Surrogate-model predictions for known or invented materials

With ML-r2SCAN, we obtain for BaCuV2O7 in Pnma an ε_elec from r2SCAN of 4.23. Calculations on CaZnPF in P4/nmm with ML-HSE06 yield a high-frequency dielectric constant of 6.29. Calculations on Ca3Sm2AlIn2O12 in C2 with ML-r²SCAN+U and HSE06 yield a high-frequency dielectric constant of 4.09. Calculations on CuHgGe2O6 in P2221 with ML-HSE06, on the structure from r²SCAN+U yield a high-frequency dielectric constant of 3.64. With ML-r2SCAN, we obtain for S3Se3 in R3 an ε_elec from r2SCAN of 6.07. With ML-PBEsol+U, we obtain for V2MoSiO6 in P1 a high-frequency dielectric constant of 7.36. With ML-r2SCAN, we obtain for ordered Ge0.5Si0.5P in R3m an ε_elec from r2SCAN of 8.9. With ML-HSE06, we obtain for La2SiO3S2 in I4/m a high-frequency dielectric constant of 4.68. Calculations on Ba2Zn2ClF7 in P21/m with ML-HSE06, on the structure from r²SCAN yield an ion-clamped dielectric constant from the HSE06 hybrid functional of 2.49. With ML-r2SCAN, we obtain for ErAlPb14S16 in P-1 a high-frequency dielectric constant of 11.1. With ML-r2SCAN, we obtain for InTiGePSe6 in R3 a high-frequency dielectric constant of 10.6. With ML-HSE06, we obtain for Li2UGeO6 in P42/m a high-frequency dielectric constant of 3.17.